Formula & Space group & System & Method & Remark & Result \\
\hline
Ca$_{2}$RhAl$_{3}$ intermetallic & P6/mmm & neutral V$_\text{Rh}$, rhodium-rich environment & ML-r²SCAN & - & formation enthalpy 2.6 eV \\
CoCr$_{3}$(PO$_{4}$)$_{4}$ & Pm & T/K = 300 & ML-r2SCAN+U & - & lattice thermal conductivity κ$_{l}$ in the absence of isotopic disorder 11 W m⁻¹ K⁻¹ \\
Zr$_{2}$Mn$_{2}$In intermetallic & P4$_{2}$/mnm & single Mn ↔ In site swap, charge: 0 & ML-r²SCAN & - & total energy change on exchanging the positions of two nearby atoms 0.9 eV \\
Hf$_{3}$Ni$_{7}$ intermetallic & P-1 & - & ML-r²SCAN & - & incompressibility 189 GPa \\
CdWTeO$_{6}$ & P-42$_{1}$m & O$_\text{i}$ & ML-r2SCAN+rVV10 with HSE06 band edges & further charges may be stable & trap level E$_{t}$ − E$_{v}$ (0/+) 1.3 eV \\
CsIrRh4O10 & Pm & - & ML-HSE06 & - & predicted band gap 0.1 eV \\
NbCu3Zn2 & P4/mmm & - & ML-r²SCAN & - & incompressibility 150 GPa \\
KNpH2Cl8 & C2/m & - & ML-r2SCAN+rVV10 & - & CBM effective mass 15 mₑ \\
AgMgAsO$_{4}$(102) surface & I-4 & - & an ML model of the study of adsorption in HSE06+D4 (starting from r2SCAN+rVV10's structures) & - & energy of adsorption of CO from the D4-corrected HSE06 hybrid functional -0.8 eV \\
amorphous Dy0.9Nd0.1O0.91N0.39 on GaN & - & - & ML-r2SCAN with hybrid band edges & a learned potential made the glass; this method failed a lab check; 4f levels left out & barrier height for electrons going from the semiconductor to the insulator 0.8 eV \\
BaNiZn$_{6}$ intermetallic & P4/mmm & - & ML-PBEsol & - & shear modulus 22 GPa \\
film of BN(0001) (P6$_{3}$/mmc) on ZnAs(001) (Pbca) & - & - & ML-r2SCAN+rVV10 & this method failed a lab check & W$_{sep}$ 0.3 J/m2 \\
Ir(111) on GaN(11−20) (wurtzite structure) & - & - & ML-r2SCAN+rVV10 with HSE06 band edges & - & Schottky barrier to the conduction band 1.5 eV \\
LaFeO$_{3}$(110) (Pnma) contacted by Mo$_{2}$GaC(0001) (P6$_{3}$/mmc) & - & - & ML-r2SCAN+rVV10 with HSE06 band edges & this method failed a lab check & Schottky barrier to the conduction band 1.5 eV \\
Tl2BaTe2 & P3m1 & - & ML-r²SCAN & - & r2SCAN high-frequency relative permittivity 8 \\
Li$_{7}$AsN$_{4}$ & P4$_{2}$/nmc & neutral V$_\text{N}$, nitrogen-rich environment & ML-r²SCAN & - & formation enthalpy 2.4 eV \\